According to ML-r2SCAN+rVV10, glassy TiSiNbOx (Ti:Si:Nb = 45:32:23) (remark: a learned potential made the glass) has an elastic modulus of 79 GPa. At the ML-r2SCAN+rVV10 level, amorphous C59H41 at 2.050 g/cm³ (remark: a learned potential made the glass) shows an elastic modulus of 189 GPa. At the ML-r2SCAN+rVV10 level, glassy Zr-Ba-O-N (cation ratio Zr:Ba = 82:18, N/(N+O) = 0.2) (remark: a learned potential made the glass) shows an elastic modulus of 109 GPa. According to ML-r2SCAN+rVV10, glassy zirconium lutetium oxide (Lu/(Zr+Lu) = 0.13) (remark: a learned potential made the glass) has an elastic modulus of 137 GPa. At the ML-r2SCAN+rVV10 level, amorphous Y38Ta25Al23Mg14 oxide (remark: a learned potential made the glass) shows an elastic modulus of 118 GPa. At the ML-r2SCAN+rVV10 level, glassy aluminum lutetium hafnium oxide (Lu/(Al+Lu+Hf) = 0.09, Hf/(Al+Lu+Hf) = 0.07) (remark: a learned potential made the glass) shows an elastic modulus of 152 GPa. At the ML-r2SCAN+rVV10 level, glassy MgAlSiOx (Mg:Al:Si = 53:36:11) (remark: a learned potential made the glass) shows an elastic modulus of 125 GPa. According to ML-r2SCAN+rVV10, glassy Si0.472N0.528:H (28 at.% H, 2.024 g/cm3) (remark: a learned potential made the glass) has an elastic modulus of 88 GPa. According to ML-r2SCAN+rVV10, amorphous Pb45Nb34Hf21 oxide (remark: a learned potential made the glass) has an elastic modulus of 52 GPa. According to ML-r2SCAN+rVV10, amorphous Cr40Ti27Te18Si15 oxide (remark: a learned potential made the glass) has an elastic modulus of 63 GPa. At the ML-r2SCAN+rVV10 level, glassy Al–P–Te (5 at.% Al, 34 at.% P and 61 at.% Te) (remark: a learned potential made the glass) shows an elastic modulus of 22 GPa. At the ML-r2SCAN+rVV10 level, glassy magnesium zinc oxide (Zn/(Mg+Zn) = 0.34) (remark: a learned potential made the glass) shows an elastic modulus of 110 GPa.